According to ML-r2SCAN meta-GGA, the C11H15NO2 (102) surface (P21) has an ionization potential of 5.36 eV.
According to ML-r2SCAN meta-GGA, Pt2UBr2 (Pnma) has a predicted band gap of 0.00 eV.
According to an ML model of the study of adsorption in HSE06 (starting from r2SCAN+rVV10's structures), the Ge3 Pb1 Te4 (001) surface (Pmn21) has a S adsorption energy (HSE06) of 0.56 eV.
At the ML model of a learned potential level, amorphous Mg0.52Sr0.41Ta0.07O1.1 shows a dens. of 4.16 g/cm^3.
According to ML-r2SCAN+rVV10, FeAl3Si2 (001) (Pbcn)/GaSb (110) (F-43m) (remark: this method failed a lab check) has a work of separation of 1.53 J/m^2.
At the ML-r2SCAN+U level, the Cl6 In1 Mg1 Rb2 (100) surface (C2/m) (from the bulk band edges) shows an ionization potential of 5.21 eV.
At the ML-r2SCAN+rVV10 level, amorphous Sb32Te51Se17 (remark: a learned potential made the glass) shows a dens. of 5.72 g/cm^3.
At the ML-r2SCAN meta-GGA level, Dy3Lu3Fe6Co5Ir4Au3 (Amm2) shows an incompressibility of 141 GPa.
According to ML-r2SCAN+rVV10 with HSE06 band edges, a N-for-Te substitution in Mg1 Te2 (Pa-3) (remark: further charges may be stable) has a (-1/0) level relative to the valence band maximum of 0.05 eV.
According to ML-r2SCAN with HSE06's shift, amorphous Si0.71Al0.17Zr0.12O1.92 (remark: a learned potential made the glass; this method failed a lab check) has a predicted optical band gap Eg from the Tauc plot of 5.92 eV.
According to ML-r2SCAN+rVV10, Cu1 Li1 S3 Si1 (P42/mnm) has a formation energy from the elements of -0.84 eV/atom.
At the ML-r2SCAN meta-GGA level, the Sn6 V6 Zr1 (0001) surface (P6/mmm) shows a ΔE_ads(CO) at the r²SCAN level of -2.47 eV.
At the ML-r2SCAN meta-GGA level, In and Zr on each other's sites in Co2 In1 Zr1 (Fm-3m) (charge: 0) shows an antisite pair formation energy (nearby sites) of 2.01 eV.
According to ML-r2SCAN meta-GGA, Cu8 Dy2 Ga17 Zn1 Zr2 (P4mm) has a modulus of rigidity of 54 GPa.
According to ML-r2SCAN meta-GGA, Au3 Ca3 Cu1 Ni4 (P4mm) has a modulus of rigidity of 34.2 GPa.
At the ML-r2SCAN meta-GGA level, Cu1 Pd1 Si1 (Pnma) shows a predicted band gap of 0.00 eV.
According to ML-r2SCAN meta-GGA, a neutral O vacancy in Ag1 Be3 Li1 O4 (P-1) (μ_O at the O-rich limit) has a defect formation energy of 4.86 eV.
At the ML-r2SCAN meta-GGA level, Sc2Pt on ZnO(0001) shows an interfacial energy per unit area (γ_int) of -5.52 J/m^2.
According to ML-r2SCAN+rVV10, the (001) surface of Ba3LiSb3Pd2 (Cmcm) has a surface energy σ of 0.73 J/m^2.
According to ML-r2SCAN+rVV10, from the Fermi surface, Bi1 Mo1 O4 (Pnna) has a directionally averaged Drude plasma energy of 2.00 eV.
According to ML-HSE06 on a learned potential's paths, migration of the O interstitial in As2 Ga4 O9 (Pbam) (ion charge: 2, path: the easiest) has an Em of 0.86 eV.
According to ML-r2SCAN+rVV10, amorphous As49Sb18Te33 (remark: a learned potential made the glass) has a formation energy relative to the pure elements of 0.10 eV/atom.
According to ML-PBEsol + SOC, Ba1 Ir2 Pt2 (I4/mmm) has a resistivity ρ at 300 K of 41.9 μΩ·cm.
At the ML-r2SCAN meta-GGA level, a film of crystalline Hf3TaN4 on a-Al2O3 (remark: a learned potential made the glass) shows an ideal work of separation with unrelaxed surfaces of 0.98 J/m^2.